crystal	symmetry	method	effective hole mass [m₀]
MgSnMoPO8	P-1	ML-r2SCAN	9.0
Zn$_2$Cd$_3$Pb$_5$Br$_4$O$_5$F$_6$	P2$_1$/c, No. 14	ML-r2SCAN	2.99